Approximate values from a learned model for known or invented materials.

SiC [F-43m], interstitial F / an ML model of the study of a defect (r2SCAN, against HSE06's band edges) (remark: further charges may be stable) / defect's formation energy in mid-gap, under the growth that favours it 5.53 eV
rhombohedral antimony (Sb) [R$\bar{3}$m, No. 166], Al in dilute solid solution / ML-r2SCAN+rVV10 / heat of solution from its element 0.34 eV
hexagonal aluminum nitride (AlN) [P6$_{3}$mc, No. 186], Ti incorporated on the Al sublattice (Ti$_{\mathrm{Al}}$) / ML-r2SCAN meta-GGA (remark: further charges may be stable) / transition level above valence band (+1/0) 3.75 eV
ErAu on CdZnTe$_{2}$(001) / ML-r2SCAN meta-GGA / interface energy -0.27 J/m²
monoclinic C$_{4}$H$_{8}$O$_{2}$S$_{2}$ [P2$_{1}$/c, No. 14] / ML-r2SCAN+rVV10 / estimated band gap 4.55 eV
Hf$_{2}$Si on ZnO(10$\bar{1}$0) / ML-r2SCAN meta-GGA / interface energy -3.19 J/m²
La2MoPd3P4 [P-4m2] / ML-r2SCAN meta-GGA / plasma frequency 2.66 eV
rhombohedral LuCsSe$_{2}$ [R$\bar{3}$m, No. 166] / ML-r2SCAN and r2SCAN+rVV10 / electronic permittivity 5.18
CoNbO4 [C2/m], F on O's site / ML-r2SCAN with HSE06 band edges (remark: further charges may be stable) / transition level above valence band (+1/0) 2.37 eV
tetragonal InTcTi$_{2}$ [P4/mmm, No. 123], (112) surface / ML-r2SCAN meta-GGA / surface energy 2.04 J/m2
orthorhombic AlRuCoSi [Pmma, No. 51], neutral vacant Ru site (Va$_{\mathrm{Ru}}$), ruthenium chemical potential at its upper limit / ML-r2SCAN meta-GGA / formation energy 1.53 eV
CaThGeO4 [Pnma], neutral O vacancy, O-rich / ML-r2SCAN+U / formation energy 5.68 eV
amorphous Bi44Nb42Al14 oxide / ML-r2SCAN meta-GGA (remark: a learned potential made the glass) / static dielectric constant 24.1
Ca5Mn11BeZnP12 [Pmma] / ML-r2SCAN meta-GGA / static dielectric constant 18.9
amorphous B67Ga33 oxide / ML-r2SCAN+rVV10 (remark: a learned potential made the glass) / density 2.94 g/cm³
aluminum hafnium silicon oxynitride glass (Hf/(Al+Hf+Si) = 0.24, Si/(Al+Hf+Si) = 0.19, N/(N+O) = 0.5) / ML-r2SCAN meta-GGA (remark: a learned potential made the glass) / static dielectric constant 12.4